{"compound": "NiO2", "space_group": "No. 205", "method": "ML-r²SCAN", "mean linear thermal expansion at 300 K [ppm/K]": 7.0}
{"compound": "MgS(100) deposited on LaCuO2(01-12)", "method": "ML-r2SCAN+rVV10", "remark": "this method failed a lab check", "work of separation [J/m²]": 0.76}
{"compound": "LiLa3CoO6", "space_group": "No. 167", "method": "ML-r²SCAN", "bulk modulus [GPa]": 123}
{"compound": "Pd", "space_group": "No. 225", "system": "dilute solid solution of manganese", "method": "ML-r²SCAN", "heat of solution from its element [eV]": -1.64}
{"compound": "Cu4GaP10", "space_group": "R3m", "method": "ML-r²SCAN", "plasma frequency [eV]": 2.41}
{"compound": "Ga8Sb12Br8O33", "space_group": "No. 2", "method": "ML-HSE", "predicted band gap [eV]": 3.09}
{"compound": "ordered Mg0.5Cd0.5Se", "space_group": "No. 227", "method": "ML-HSE", "predicted band gap [eV]": 1.63}
{"compound": "Ru2IrO6", "space_group": "Cmmm", "system": "(010) surface", "method": "ML-RPBE", "adsorption energy of Cl by RPBE [eV]": -0.16}
{"compound": "As in Cu at 500 K", "method": "ML-r²SCAN", "free energy of segregation to grain boundaries [eV]": -0.62}
{"compound": "Ge(110) deposited on SrCO3(101)", "method": "ML-r2SCAN+rVV10", "remark": "this method failed a lab check", "work of separation [J/m²]": 0.49}
{"compound": "Na6Ac3ZnNi2F21", "space_group": "P21", "method": "ML-r2SCAN+U", "electron effective mass [m_e]": 17.5}
{"compound": "RuVO4", "space_group": "No. 65", "method": "ML-r²SCAN", "formation energy [eV/atom]": -1.89}